Estimates, from a fitted model

For each compound: ML-estimated bandgap [electron volts]; ML-estimated Debye θ [kelvin]; ML-estimated thermal conductivity [W/(m K)]; ML-estimated average volume per atom [Å³]; ML-estimated formation enthalpy [eV per atom]
Rb2NbBr6, 1.36, 120, 0.48, 33.0, -1.59
CsPbI$_{2.73}$Br$_{0.27}$, 1.83, 106, 0.23, 45.2, -1.10
SrY$_{2}$NiO$_{5}$, 2.47, 420, 2.8, 13.00, -3.10
monoclinic Sr$_{2}$V$_{2}$BeO$_{8}$ (P2$_{1}$/c), 3.33, 442, 2.2, 13.31, -2.95
NaGeAsSe$_{4}$, 1.91, 172, 0.9, 26.7, -0.49
Cs$_{2}$LuTlSe$_{4}$, 1.93, 131, 0.51, 34.2, -1.31
Cs$_{2}$TiS$_{3}$, 2.09, 177, 0.8, 32.0, -1.59
EuCeS$_{3}$, 1.30, 269, 1.5, 23.4, -2.30